Ti$_2$MgO$_4$ [#92] | ML-r2SCAN | largest longitudinal component of the piezoelectric stress tensor in any direction 0.02 C/m²
BaB$_5$O$_7$F$_3$ [#36] | ML-r2SCAN | largest longitudinal component of the piezoelectric stress tensor in any direction 0.35 C/m²
Be$_2$Cd$_2$TeSe$_3$ [#5] | ML-r2SCAN+rVV10 and r2SCAN | largest longitudinal component of the piezoelectric stress tensor in any direction 0.13 C/m²
K$_2$Sb$_2$ [#189] | ML-r2SCAN+rVV10 and r2SCAN | largest longitudinal component of the piezoelectric stress tensor in any direction 0.08 C/m²
Sr3Y6Tl4Si2Te18 [R3m] | ML-r2SCAN+rVV10 and r2SCAN | largest longitudinal component of the piezoelectric stress tensor in any direction 0.60 C/m²
InSi$_3$P$_4$ [#121] | ML-r2SCAN | largest longitudinal component of the piezoelectric stress tensor in any direction 0.10 C/m²
SrCa3P4 [Cmc21] | ML-r2SCAN+rVV10 and r2SCAN | largest longitudinal component of the piezoelectric stress tensor in any direction 0.17 C/m²
LuAgGeSe$_4$ [#82] | ML-r2SCAN+rVV10 and r2SCAN | largest longitudinal component of the piezoelectric stress tensor in any direction 0.19 C/m²
SiV$_2$O$_6$ [#8] | ML-r2SCAN+U and HSE06 | largest longitudinal component of the piezoelectric stress tensor in any direction 1.60 C/m²
Ni3Mo2W4O21 [P21] | ML-r2SCAN+U | largest longitudinal component of the piezoelectric stress tensor in any direction 0.19 C/m²
Na$_2$Se$_2$S [#189] | ML-r2SCAN+rVV10 and r2SCAN | largest longitudinal component of the piezoelectric stress tensor in any direction 0.19 C/m²
Ga$_4$CaSe$_7$ [#7] | ML-r2SCAN+rVV10 and r2SCAN | largest longitudinal component of the piezoelectric stress tensor in any direction 0.26 C/m²
Ni$_{15}$Sr$_5$S$_{16}$O$_4$ [#79] | ML-r2SCAN+rVV10 and r2SCAN | largest longitudinal component of the piezoelectric stress tensor in any direction 0.21 C/m²
IrHfSb [#216] | ML-r2SCAN | largest longitudinal component of the piezoelectric stress tensor in any direction 0.25 C/m²
Mg$_2$Ge$_5$N$_8$ [#9] | ML-r2SCAN | largest longitudinal component of the piezoelectric stress tensor in any direction 0.37 C/m²
ErAl$_3$In$_4$O$_{12}$ [#155] | ML-r2SCAN | largest longitudinal component of the piezoelectric stress tensor in any direction 0.52 C/m²
Ag3Ge5As6 [I-43m] | ML-r2SCAN | largest longitudinal component of the piezoelectric stress tensor in any direction 0.08 C/m²
AlBaCl$_5$ [#33] | ML-r2SCAN | largest longitudinal component of the piezoelectric stress tensor in any direction 0.22 C/m²
Ag6TaNbS8 [P-4m2] | ML-r2SCAN+rVV10 and r2SCAN | largest longitudinal component of the piezoelectric stress tensor in any direction 0.04 C/m²
V$_6$Co$_4$Cu$_3$O$_{24}$ [#1] | ML-r2SCAN+U and HSE06 | largest longitudinal component of the piezoelectric stress tensor in any direction 0.24 C/m²
Al$_6$Ba$_4$O$_{12}$Te [#217] | ML-r2SCAN | largest longitudinal component of the piezoelectric stress tensor in any direction 0.29 C/m²
ZnGa12As2Se13 [Cm] | ML-r2SCAN | largest longitudinal component of the piezoelectric stress tensor in any direction 0.13 C/m²
PdNa$_3$F$_7$ [#8] | ML-r2SCAN | largest longitudinal component of the piezoelectric stress tensor in any direction 0.21 C/m²
brownmillerite-type C2A | ML-r2SCAN | largest longitudinal component of the piezoelectric stress tensor in any direction 0.63 C/m²
Nd2Ag2O2SeS [P4mm] | ML-r2SCAN | largest longitudinal component of the piezoelectric stress tensor in any direction 0.23 C/m²
LiMg(CO$_3$)(OH) [#156] | ML-r2SCAN | largest longitudinal component of the piezoelectric stress tensor in any direction 0.57 C/m²
ScAl15Si8Se8 [C2] | ML-r2SCAN | largest longitudinal component of the piezoelectric stress tensor in any direction 0.20 C/m²
BiSrRaSbO$_6$ [#146] | ML-r2SCAN | largest longitudinal component of the piezoelectric stress tensor in any direction 1.50 C/m²
BiS2 [P21] | ML-r2SCAN+rVV10 and r2SCAN | largest longitudinal component of the piezoelectric stress tensor in any direction 0.34 C/m²
Au$_5$Ga$_3$Cd$_5$Al$_2$S$_{15}$ [#28] | ML-r2SCAN | largest longitudinal component of the piezoelectric stress tensor in any direction 0.34 C/m²
Ta$_6$La$_4$Cu$_3$O$_{24}$ [#1] | ML-r2SCAN+U and HSE06 | largest longitudinal component of the piezoelectric stress tensor in any direction 1.02 C/m²
ZrAg$_6$TeS$_8$ [#115] | ML-r2SCAN+rVV10 and r2SCAN | largest longitudinal component of the piezoelectric stress tensor in any direction 0.18 C/m²